ordered NbGa0.5Al0.5 (20-1) surface (space group P2_1/m, monoclinic) by ML-r²SCAN => surface energy 2.1 J/m²